Surrogate-model predictions

ML-r2SCAN+rVV10 predicts that the TaN(10-10) [P-62m]/HfB12(100) interface has a work of interfacial separation of 4.16 J m-2.
ML-r2SCAN+rVV10 gives the Ru5Si3(010)/WS2(0001) interface (remark: this method failed a lab check: work of separation) a work of interfacial separation of 0.95 J m-2.